Estimates for ideal, clean interfaces

Formula	Theory	Remark	Separation work [J m-2]
rhombohedral molybdenum diboride (101̄4) grown on rhombohedral LiRhO₂ (0001)	ML-estimated r2SCAN+rVV10	this method failed a lab check: work of separation	0.84
Pm-3m ScPt3(100) on Pm-3m ThTe(111)	ML-estimated r2SCAN+rVV10	-	3.95
tetragonal SrNb₄O₆ (001) grown on hexagonal YCuO₂ (112̄0)	ML-estimated r2SCAN+rVV10	this method failed a lab check: work of separation	1.64
hexagonal niobium nitride (101̄0) grown on fcc aluminum (110)	ML-estimated r2SCAN+rVV10	-	2.37
cubic zinc selenide (100) grown on TiSi2-type RuAl₂ (001)	ML-estimated r2SCAN+rVV10	-	1.1
tetragonal zirconium dihydride (101) grown on antifluorite diiridium phosphide (111)	ML-estimated r2SCAN+rVV10	-	3.12
cubic V₃Sb (110) grown on monoclinic barium bismuthate (010)	ML-estimated r2SCAN+rVV10	this method failed a lab check: work of separation	4.33
R-3m Ti5Al2C3(0001) on Cmc21 Rb2S3(010)	ML-estimated r2SCAN+rVV10	this method failed a lab check: work of separation	3.57
hexagonal tungsten disulfide (0001) grown on chalcopyrite CaGeN₂ (001)	ML-estimated r2SCAN+rVV10	-	0.47
titanium disilicide (010) (Cmcm) grown on cubic Ca₃BiN (100)	ML-estimated r2SCAN+rVV10	this method failed a lab check: work of separation	1.77
B2 TiTc (110) grown on orthorhombic Nb₂B₃ (010)	ML-estimated r2SCAN+rVV10	-	4.4
hexagonal BaAg₅ (112̄1) grown on monoclinic tantalum oxynitride (100)	ML-estimated r2SCAN+rVV10	this method failed a lab check: work of separation	1.13
orthorhombic Nb₂B₃ (111) grown on fcc gold (111)	ML-estimated r2SCAN+rVV10	-	2.68
CsCl-type NdCd (111) grown on tetragonal tungsten disilicide (001)	ML-estimated r2SCAN+rVV10	-	2.84
tetragonal Cu₂HgGeS₄ (103) grown on rhombohedral Ba₂PCl (0001)	ML-estimated r2SCAN+rVV10	-	0.65
anti-ThCr2Si2-type Gd₂BiO₂ (001) grown on cubic lead telluride (110)	ML-estimated r2SCAN+rVV10	this method failed a lab check: work of separation	1.48
orthorhombic potassium cuprate(III) (010) grown on hexagonal zinc oxide (0001)B	ML-estimated r2SCAN+rVV10	-	1.26
cubic gallium phosphide (110) grown on Ruddlesden-Popper Ba₂ZrS₄ (001)	ML-estimated r2SCAN+rVV10	-	0.48
hexagonal nickel antimonide (101̄1) grown on tetragonal copper(I) sulfide (101)	ML-estimated r2SCAN+rVV10	this method failed a lab check: work of separation	1.67
P4/nmm SnO(001) on Fm-3m TmN(100)	ML-estimated r2SCAN+rVV10	-	0.53
rhombohedral KSmS₂ (101̄1) grown on rhombohedral sodium lutetium sulfide (101̄4)	ML-estimated r2SCAN+rVV10	-	0.46
β′-TaRu (110) grown on tetragonal praseodymium oxyiodide (001)	ML-estimated r2SCAN+rVV10	this method failed a lab check: work of separation	0.44
cubic cobalt aluminide (110) grown on orthorhombic CaNb₂O₄ (011)	ML-estimated r2SCAN+rVV10	this method failed a lab check: work of separation	1.99
cubic cobalt disilicide (111) grown on tetragonal strontium orthotitanate (001)	ML-estimated r2SCAN+rVV10	this method failed a lab check: work of separation	1.1